Properties predicted by machine learning for possibly hypothetical materials (not calculations)

ML-r2SCAN+rVV10 with HSE06 band edges run on monolayer GeS on 1T-TaSe2 (remark: this method failed a lab check) finished: E_c − E_F at the interface = 1.8 eV
ML-r2SCAN+rVV10 with HSE06 band edges run on monolayer WSSe (S side down) on HfTe2 (remark: this method failed a lab check) finished: E_c − E_F at the interface = 0.8 eV
ML-r2SCAN+rVV10 with HSE06 band edges run on single-layer MoSe2 on a Zn (0001) electrode (remark: this method failed a lab check) finished: E_c − E_F at the interface = 0.6 eV
ML-r2SCAN+rVV10 with HSE06 band edges run on monolayer Bi2Se3 on Mo(111) (remark: this method failed a lab check) finished: E_c − E_F at the interface = -0.6 eV
ML-r2SCAN+rVV10 with HSE06 band edges run on single-layer TiS3 on an Al (100) electrode (remark: this method failed a lab check) finished: E_c − E_F at the interface = 0.1 eV
ML-r2SCAN+rVV10 with HSE06 band edges run on monolayer ZrNCl on HfSiS (remark: this method failed a lab check) finished: E_c − E_F at the interface = 0.3 eV
ML-r2SCAN+rVV10 with HSE06 band edges run on single-layer WSi2N4 on a ZrSiS electrode (remark: this method failed a lab check) finished: E_c − E_F at the interface = 1.9 eV
ML-r2SCAN+rVV10 with HSE06 band edges run on single-layer Sb2Te3 on a NiAl (110) electrode (remark: this method failed a lab check) finished: E_c − E_F at the interface = -0.3 eV